Estimates, from a fitted model

For each compound: ML-estimated Debye temperature [K]; ML-estimated compression modulus [GPa]
Nb2Se2S3: 242, 44
EuAg₂Sn₁.₈₄Ge₀.₁₆: 171, 57
Au₀.₂₄Pd₀.₇₆Te₂: 201, 63
Cu₂Sn₄O₁₁: 498, 180
P3Si2Se6 (P-31c): 190, 20
La₀.₀₁Li₀.₉₉: 294, 12
CuRh₁.₉₇Al₀.₀₃O₄: 338, 160
Hf₀.₉Y₀.₁O₁.₉: 456, 190
LuB2Nd3: 219, 58
ScBi: 220, 60
Zr₂Ni₀.₅₃Fe₀.₄₇: 233, 100
cubic Cl₀.₀₅Na₀.₉₅ (Im-3m, #229): 167, 7.5
Ce₇Ir₃: 152, 46
CaSc₂Pd: 258, 59
Pb0.72Ge0.28Se: 172, 47
Bi₂CrMgNi₂: 235, 80